Surrogate-model predictions for known or invented materials (not simulated directly):

| compound | space group | case | method | remark | result |
|---|---|---|---|---|---|
| orthorhombic Ga5YSi2S5 | Immm | - | ML-r2SCAN | - | estimated band gap 0.60 eV |
| orthorhombic GeTi3O8 | Pnnm | - | ML-r²SCAN+rVV10 | - | bulk modulus 235 GPa |
| CoZn13 on AlGaN2(0001) | - | - | ML-r²SCAN with HSE06 band edges | this method failed a lab check | electron barrier 1.75 eV |
| CuSiO | P1 | (-111) surface | ML-PBEsol | - | surface energy 0.76 J/m² |
| triclinic C11H11Fe2PO7Se2 | P-1 | - | ML-r²SCAN+rVV10 | - | energy of formation -0.45 eV per atom |
| amorphous As63Y25Nb12 oxynitride with 30% N | - | - | an ML model of a learned potential | - | density 4.67 g/cm³ |
| monoclinic Eu4GeO8 | C2/m | - | ML-r²SCANh | - | energy of formation -2.95 eV per atom |
| Sn(100) on Li2O(110) (antifluorite structure) | - | - | ML-r²SCAN+rVV10 with HSE06 band edges | - | electron barrier 3.58 eV |
| rhombohedral MgTiB2S6 | R-3 | - | ML-HSE06 | - | estimated band gap 1.45 eV |
| PtGe on β-Ga2O3(010) | - | - | ML-r²SCAN with HSE06 band edges | this method failed a lab check | electron barrier 0.90 eV |
| HfO2-Nb2O5-SiO2 glass (molar ratio 69.7:14.3:16) | - | - | ML-r²SCAN+rVV10 | a learned potential made the glass | formation energy -3.37 eV/atom |
| two-layer LuAg2Se4 | - | - | ML-r²SCAN+rVV10 | this method failed a lab check | work of separation 0.382 J/m² |